Machine-learning estimates, not calculations

[ML-r2SCAN+rVV10] cubic RbHgF₃(110)/cubic ZrCoBi(110) interface: work of separation W_sep = 3 J/m^2
[ML-r2SCAN+rVV10] hexagonal aluminum diboride (101̄1)/cubic Mo₃Ga(110) interface: work of separation W_sep = 4.3 J/m^2
[ML-r2SCAN+rVV10] Fm-3m NiSi2(110) on P6/mmm CoSn(20-21): work of separation W_sep = 2.2 J/m^2
[ML-r2SCAN+rVV10] hexagonal Mo₂GaC(0001)/cubic tantalum(110) interface: work of separation W_sep = 5.9 J/m^2
[ML-r2SCAN+rVV10] I-42d CuAlSe2(101) on R-3m YOF(01-12): work of separation W_sep = 0.8 J/m^2
[ML-r2SCAN+rVV10] tetragonal rubidium azide (001)/tetragonal AlInP₂(001) [zincblende (100)] interface: work of separation W_sep = 0.5 J/m^2
[ML-r2SCAN+rVV10] tungsten(110)/disilicon dinitride oxide (010) stack (remark: this method failed its lab check): work of separation W_sep = 2.7 J/m^2
[ML-r2SCAN+rVV10] Fm-3m HgF2(100) on P-3m1 AgScSe2(10-12): work of separation W_sep = 1.4 J/m^2